Crystal  Symmetry  Functional  Remark  Result
InxGa1−xN (x = 0.3125)–InxAl1−xN (x = 0.3125) heterointerface on GaN(0001)  -  ML-HSE06 + spin-orbit coupling  this method failed a lab check  CBO (In0.3125Al0.6875N relative to In0.3125Ga0.6875N) 0.64 eV
Ba6Cd6As8S9  P-1  ML-r²SCAN+rVV10  -  effective mass (holes) 1.10 m_0